All values below are estimates from a machine-learned model of what the named method would give, not calculations or measurements. Some random noise has been added.

Surrogate r2SCAN predicts the solute segregation energy (energy with the dopant at its preferred interface site less that with it in the semiconductor) for magnesium substituting for Ge in the interfacial region of Y/Ge(100) (remark: an idealized interface) to be -1.96 eV.
The table lists the surrogate HSE06 binding energy of the complex (> 0 is attractive) for neutral defects for a complex of a sodium substitutional on silicon and a fluorine interstitial (Na_Si–F_i) in zinc blende SiGe (F-43m, an ordered alloy) as 1.8 eV.
Q: What is the surrogate HSE06 binding energy (positive if they attract) (between neutral defects) for Bi on Se's site next to Mg on Zn's site in zinc-blende ZnSe (F-43m)? A: 0.3 eV.
As for the Bᵢ–Br(N) center in wurtzite gallium nitride, the binding energy for neutral defects (positive = bound) with surrogate HSE06 comes out at -0.2 eV.
Result for the (Pd_{i}–Sr_{C}) defect complex in C (Fd-3m, cubic), surrogate HSE06 level, complex binding energy (neutral pair from neutral constituents, energy cost of separating the pair): 6.70 eV.
The surrogate HSE06 functional places the pairing energy (positive = bound) for neutral pair from neutral constituents for interstitial B next to interstitial Cl in BN (F-43m) at about 3.1 eV.
The surrogate r2SCAN data give the best-site segregation energy (interface minus semiconductor interior) for sodium at an interstitial site at the junction of Au$_{3}$Cu (relaxed from COD 1510492) and Si(100) (remark: an idealized interface) as -2.12 eV.
In this work, the pairing energy for neutral defects (positive = bound) for the magnesium–cobalt complex (Mg_Ge–Co_Si) in zincblende SiGe (chemically ordered alloy) at the surrogate HSE06 level is about 0.6 eV.
With the surrogate r2SCAN functional, the interface segregation energy for an extra hydrogen atom between lattice sites placed at the ZrSi (FeB type)-on-Si(110) interface (remark: an idealized interface) works out to about -1.7 eV.
As for the (Taᵢ + Ag_Si) complex in zinc-blende Si₀.₅Ge₀.₅ (compositionally ordered alloy), the binding energy of the complex (isolated defects minus complex) for neutral defects with surrogate HSE06 comes out at about 2.2 eV.
The binding energy E$_{b}$ for neutral pair from neutral constituents (positive means attraction) for boron at a substitutional site adjacent to molybdenum at a substitutional site (BGe–MoGe) in diamond-cubic Ge (No. 227), according to surrogate HSE06, is about 0.82 eV.
Going by surrogate HSE06, the binding energy (positive if they attract) (between neutral defects) for the (Ptᵢ–As_Y) defect complex in cubic Y₂O₃ should be 2.30 eV.
Using surrogate r2SCAN, we find that the interfacial segregation energy (energy at the preferred interface site, taking the semiconductor interior as zero) for the Zn_i defect at the interface of Si(100) with an overlayer of Hf$_{3}$Si$_{2}$ (U3Si2 type) (remark: an idealized interface) is -1.32 eV.
